A fitted model's guesses for materials that may not exist.

Ca3MgSi2O8 (C2/c); ML-r²SCAN; electron effective mass m*: 0.5 m_e
Cs₂GeSeTe (Imm2, No. 44); ML-r2SCAN+rVV10; electron effective mass m*: 0.7 m_e
Ga2GeS (I-42d); ML-HSE06 with spin-orbit coupling where it matters, over all directions; electron effective mass m*: 0.11 m_e
Sr2AmNbO6 (P21/c); ML-r²SCAN; electron effective mass m*: 4 m_e
HHf₂(AsO₄)₃ (R3̄c, No. 167); ML-r²SCAN; electron effective mass m*: 0.6 m_e
Sr3LaCo4O12 (Pm); ML-r2SCAN+U; electron effective mass m*: 22 m_e
K₄ZnCuO₄ (potassium zinc copper oxide) (P1̄, No. 2); ML-r²SCAN; electron effective mass m*: 17 m_e
BiSb₃Te₃S₃ (Cm, No. 8); ML-r2SCAN+rVV10; electron effective mass m*: 0.20 m_e
ZnNiGeO₄ (Imma, No. 74); ML-r2SCAN+U; electron effective mass m*: 0.3 m_e
Ag5Al2F12 (C2/m); ML-r²SCAN; electron effective mass m*: 14 m_e
Ba₂Mn(AsO₄)₂ (P2₁/c, No. 14); ML-r2SCAN+U; electron effective mass m*: 0.5 m_e
Na₂AsH (I4mm, No. 107); ML-r²SCAN; electron effective mass m*: 0.23 m_e
Fr₂Ba₉LiAs₇ (francium barium lithium arsenide) (P2₁, No. 4); ML-r2SCAN+rVV10; electron effective mass m*: 0.5 m_e
HgCd₅O₆ (mercury cadmium oxide) (C2/m, No. 12); ML-HSE06 + spin-orbit coupling; electron effective mass m*: 0.16 m_e
Na₃In₃RuO₈ (sodium indium ruthenium oxide) (R3̄m, No. 166); ML-r²SCAN; electron effective mass m*: 4 m_e
Zn3O2Se (Cc); ML-r2SCAN+rVV10; electron effective mass m*: 0.16 m_e